Properties predicted by machine learning (not calculations)

Task: estimate the ML-r2SCAN+U result for SrMnSi2O6 (space group C2/c).
Answer: estimated ∂Eg/∂(ln V) -0.20 eV